Machine-learning estimates, not calculations

HfO2 (hafnium(IV) oxide) in P21/c, Si_i migration, monoclinic, charge state +2 | estimated r²SCAN | migration barrier: 2.68 eV
cubic boron monoarsenide in F-43m, carbon-oxygen pair (CAs–OAs) | ML-estimated HSE06 (remark: shallow levels aren't counted) | transition level above valence band (0/-1): 1.07 eV
sinoite (disilicon dinitride oxide), germanium-scandium pair (GeSi–ScSi) | ML-predicted HSE06 (remark: shallow levels aren't counted) | transition level above valence band (-1/-3): 5.75 eV
hafnon (hafnium(IV) silicate), strontium-nitrogen pair (Sr_Si–N_i) | estimated HSE06 (remark: shallow levels aren't counted) | transition level above valence band (+2/+1): 1.16 eV
w-aluminium nitride, iron-titanium pair (FeAl–TiAl) | ML-predicted HSE06 (remark: shallow levels aren't counted) | transition level above valence band (+1/0): 2.6 eV
SrTiO3 in I4/mcm, Nb migration by the interstitial mechanism, tetragonal, charge +5 | ML-HSE06 | migration barrier: 3.1 eV
rutile tin(IV) oxide, molybdenum-oxygen pair (MoSn–OSn) | ML-predicted HSE06 | binding energy (positive if they attract) (Mo_Sn(+2) + O_Sn(+2) → Mo_Sn–O_Sn(+4)): -0.58 eV
zinc-blende cadmium(II) telluride in F-43m, gallium-zirconium pair (GaCd–ZrCd) | ML-estimated HSE06 | binding energy (positive if they attract) (Fermi level at the conduction band's bottom): 0.11 eV